Compound, Symmetry, Case, Functional, Result
MgSr5S6, C2/m, T = 300 K, ML-r²SCAN+rVV10, kL (no isotope scattering) 3.6 W/mK
ordered MgTe0.5Se0.5, R3m, -, ML-r²SCAN, "average LTC at room temperature excluding isotope scattering, from r2SCAN Boltzmann transport calculations 13.2 W/mK"
BeMnTe2, P-4m2, at 300 K, ML-r²SCAN+rVV10, kL (no isotope scattering) 20.7 W/mK
BiK3P2S8, P2_12_12_1, -, ML-r²SCAN+rVV10, "average LTC at room temperature excluding isotope scattering, from r2SCAN Boltzmann transport calculations 0.40 W/mK"
In2RhBiO6, R3, T = 300 K, ML-r²SCAN+U, kL (no isotope scattering) 5.9 W/mK
SrCu2GeS4, P3221, -, ML-r²SCAN+rVV10, "average LTC at room temperature excluding isotope scattering, from r2SCAN Boltzmann transport calculations 1.88 W/mK"
LiPO3NH3, P6_3, T = 300 K, ML-r²SCAN, kL (no isotope scattering) 4.8 W/mK
Ge4Te3Se, R-3m, temperature: 300, ML-r²SCAN+rVV10, "average LTC at room temperature excluding isotope scattering, from r2SCAN Boltzmann transport calculations 3.05 W/mK"